Surrogate-model predictions

{"compound": "monoclinic HfO2", "system": "Cu interstitial paired with the Co interstitial", "method": "surrogate HSE", "remark": "shallow levels aren't counted", "transition level below conduction band (0/-1) [eV]": 0.9}
{"compound": "4H-SiC", "system": "F interstitial paired with an In atom occupying a Si lattice site", "method": "ML-HSE", "binding energy (positive if they attract) (In_Si(-1) + F_i(+1) → In_Si–F_i(0)) [eV]": 0.71}
{"compound": "tetragonal ZrO2", "system": "interstitial N (N_{i}) diffusion, charge state +1", "method": "estimated r²SCAN", "migration barrier [eV]": 1.3}